Properties predicted by machine learning for known or invented materials (not calculations):

[ML-r2SCAN+rVV10 with HSE06 band edges] Zn4MnSe5 (Cm), interstitial Se, in the growth that favours it most (remark: further charges may be stable): formation energy with Fermi level in mid gap = 2.1 eV
[ML-DFT (r2SCAN)] KC10NF14(101) (P-1, No. 2): surface energy = 0.1 J/m²
[ML-r2SCAN+rVV10 with HSE06 band edges] tin disulfide (R-3m, No. 166), interstitial Li (Li_i), growth conditions most conducive to defect formation (remark: further charges may be stable): formation energy with Fermi level in mid gap = -0.5 eV
[ML-DFT (r2SCAN)] a-ITO (Sn:In = 67:33) (remark: a learned potential made the glass): static dielectric constant = 15
[ML-hybrid DFT (HSE06)] K2Cd2Se3O12 (P213, No. 198): electronic permittivity = 2.6
[ML-DFT (r2SCAN)] In3AgLa2 (Pmc21, No. 26): energy of formation = -0.6 eV per atom
[ML-DFT (r2SCAN)] Nb3Ti2Ge3 (Cmcm, No. 63): energy of formation = -0.6 eV per atom
[ML-DFT (r2SCAN)] Mg2ScNaSe4 (Amm2, No. 38), temperature: 300: mean lattice thermal conductivity with one isotope of each element at 300 K by the Boltzmann equation in r2SCAN = 2.4 W/(m K)
[ML-DFT (r2SCAN)] La3ONSe2 (C2/m, No. 12): static permittivity = 19
[an ML model of a dielectric-dependent hybrid+SOC] Sr0.5Pb0.5ZrO3/SrHf0.75Ti0.25O3 interface, strained to LaGaO3 (001) (remark: this method failed a lab check): hole barrier from the first layer into the second = 1.3 eV
[ML-DFT (r2SCAN)] CuSc2 (Pnma, No. 62): resistivity at 300 K = 108 μΩ cm
[an ML model of a dielectric-dependent hybrid+SOC] β-Al0.5Ga1.5O3/β-Al0.75In0.25GaO3 on β-AlGaO3(−201) (remark: this method failed a lab check): hole barrier from the first layer into the second = -0.1 eV
[ML-r2SCAN+rVV10] Cd3Zn3Be4Mg2Te8S4(010) (Pmn21, No. 31): surface energy = 0.4 J/m²
[ML-DFT (r2SCAN)] PtCo35O36 (Amm2, No. 38): shear modulus = 70 GPa
[ML-r2SCAN+rVV10] Pd(111) on ReB2(10−10) (rhenium diboride structure) (remark: this method failed a lab check): work of separation = 4.7 J/m²
[ML-r2SCAN+rVV10] Sr2Sn2Bi (Cmmm): plasma frequency = 3.8 eV
[ML-DFT (r2SCAN)] Ga2Zr3SO4 (Pmm2, No. 25): mean linear thermal expansion at 300 K = 10 ppm/K
[ML-hybrid DFT (HSE06)] W2RuVCs4O13 (C2, No. 5): estimated band gap = 2.6 eV
[ML-DFT (r2SCAN)] TiY5SrO10(100) (Pca21, No. 29): adsorption energy of H2O by r2SCAN = -1.4 eV
[ML-r2SCAN+rVV10] t-HfO2 (001)/cubic gallium antimonide (110) junction (remark: this method failed a lab check): work of separation = 0.5 J/m²
[an ML model of the study of a defect (r2SCAN, against HSE06's band edges)] In2Cu2SeS3 (C2, No. 5), interstitial H (H_i) (remark: further charges may be stable): defect's formation energy in mid-gap, under the growth that favours it = 1.4 eV
[ML-r2SCAN+U and HSE06] NiGeMn2O6 (R-3, No. 148): electronic permittivity = 5.3
[ML-r2SCAN+rVV10] PmOBr (2L) (remark: this method failed a lab check): work of separation = 0.28 J/m²
[ML-r2SCAN+rVV10] AgFr2N (Cmcm, No. 63): hole mass = 1.4 m_e